crystal; symmetry; system; theory; remark; result
Ge2SrGa2As4; C2/m; temp. 300 K; ML-r2SCAN+rVV10; -; κ_lat 3.43 W/m·K
6H-perovskite Ba3MgSb2O9; -; substitutional S impurity at the Sb site; ML-HSE06; further charges may be stable; transition level ε(0/-) measured down from the CBM 1.41 eV
LiBaYO3; Pnma; -; ML-r2SCAN; -; E(VB) − E(VB−1) 0.000 eV
MgTi4O12; P1; -; ML-HSE06; -; refractive index n 2.00